* CoRh14Sn [P4/mmm]: ML-DFT-r2SCAN E_form -0.03 eV atom⁻¹
* tritin tetroxide (Sn3O4) [I4_1/a]: ML-r²SCAN+U E_form -1.60 eV atom⁻¹
* barium bromoiodide (BaIBr) [R-3c]: ML-DFT-HSE06 E_form -2.24 eV atom⁻¹
* Ba3VCr2Hg6Se12 [I-4]: ML-r²SCAN+rVV10 E_form -0.87 eV atom⁻¹